Calculated results with some random noise added

With approximate HSE06, we obtain for the Ta_Zr-V_O pair in monoclinic ZrO2 a -1/-3 thermodynamic level below the CBM of -0.44 eV.
With approximate HSE06, we obtain for a single Sc atom replacing Si paired with a single B atom replacing Si at nearest-neighbour distance in 4H-SiC a binding energy evaluated at the conduction band's bottom of -0.21 eV.
Calculations on the first-neighbour pair formed by the C-on-O substitution and the La_Hf substitutional defect in HfZrO4 [Pc] (an ordered alloy) with approximate HSE06 yield an energy released by the reaction C_O(+2) + La_Hf(-1) → C_O–La_Hf(+1) of 0.92 eV.
With approximate r2SCAN, we obtain for the +2 state of diffusing Ge interstitials in bixbyite In2O3 a diffusion barrier (in all three dimensions) of 1.07 eV.
With approximate HSE06, we obtain for a complex of a B atom occupying a N site and Mg in place of one B atom in hexagonal BN (remark: B_N–Mg_B(-3) has rearranged away from the named sites; B_N–Mg_B(-3) may not be converged) a position of the -1/-3 level above the VBM of 5 eV.
With approximate HSE06, we obtain for O replacing a N atom beside Ca at an Al site in wurtzite AlN [P63mc] an association energy for Ca_Al(0) + O_N(+1) → Ca_Al–O_N(+1) of 1.25 eV.
With approximate HSE06, we obtain for Sb on the Sn sublattice in the first coordination shell of Zn on the Sn sublattice in rutile SnO2 a thermodynamic +2/+1 level above the valence band of 0.28 eV.
With approximate HSE06, we obtain for the Sn_Ga-H_i pair in wurtzite GaN a binding energy of the neutral pair of 1.67 eV.
Calculations on Sc on the Hf sublattice as a nearest neighbour of a single La atom replacing Hf in monoclinic HfO2 with approximate HSE06 (remark: the host may rearrange around La_Hf–Sc_Hf(0)) yield a ε(0/-2) − E_V of 1.51 eV.
Calculations on oxygen in place of one fluorine atom in CaF2 [Fm-3m] with approximate HSE06 (remark: the host may rearrange around O_F(+2); the host may rearrange around O_F(+1)) yield a +2/+1 level relative to the VBM of 0.77 eV.
With approximate HSE06, we obtain for a single Sr atom replacing La paired with the N_O substitutional defect at nearest-neighbour distance in hexagonal La2O3 (remark: the host may rearrange around N_O–Sr_La(0)) a charge-neutral pair binding energy of 1.58 eV.
Calculations on the Al_Si-V_O pair in Si2N2O [Cmc21] with approximate HSE06 yield an energy released by the reaction Al_Si(-1) + v_O(0) → Al_Si–v_O(-1) of 0.79 eV.